Surrogate-model predictions

Task: estimate the ML-HSE06 result for substitutional Na on the Ga sublattice paired with a missing Sb atom in zinc-blende GaSb (remark: shallow levels aren't counted).
Answer: transition level above valence band (+1/-1) 0.14 eV

Task: estimate the estimated HSE06 result for beryllium on the carbon site paired with beryllium on the carbon site in diamond (C) (remark: shallow levels aren't counted).
Answer: ε(+1/0) − E_V 0.2 eV

Q: What does ML-estimated HSE06 give for the nearest-neighbour configuration of Ta at a site normally held by B and substitutional I on the N site in hexagonal BN (remark: shallow levels aren't counted)?
A: The thermodynamic charge transition level (+1/0) from the valence band is 3.83 eV.

Q: What does estimated HSE06 give for a V_O vacancy beside a Ga atom occupying an O site in monoclinic ZrO2 (remark: shallow levels aren't counted)?
A: The +5/+3 level relative to the VBM is 2.33 eV.

Task: estimate the surrogate HSE06 result for the nearest-neighbour configuration of the Pt_Si substitutional defect and a single Al atom replacing Si in 4H-SiC (P63mc) (remark: shallow levels aren't counted).
Answer: E(0/-1) − E_VBM 0.8 eV

Task: estimate the estimated HSE06 result for the Se-on-O substitution adjacent to Be occupying one Hf site in Hf0.5Zr0.5O2 in hafnia's polar orthorhombic form, with Hf and Zr in alternate (001) planes (remark: shallow levels aren't counted).
Answer: +6/+4 charge-state transition energy above the VBM 0.62 eV

Task: estimate the ML-HSE06 result for I on O's site next to interstitial N in m-HfO2 (remark: shallow levels aren't counted).
Answer: transition level for +4/+3 relative to the VBM 1.02 eV

Task: estimate the ML-estimated HSE06 result for the first-neighbour pair formed by the H_i defect and the H_i defect in MgO (Fm-3m) (remark: shallow levels aren't counted).
Answer: location of ε(0/-2) above the valence band edge 5.98 eV